Properties predicted by machine learning for materials that may not exist:

Formula, Functional, Remark, Formation energy [eV per atom]
amorphous Sc59Si41 oxynitride with 29% N, ML-r2SCAN, a learned potential made the glass, -2.76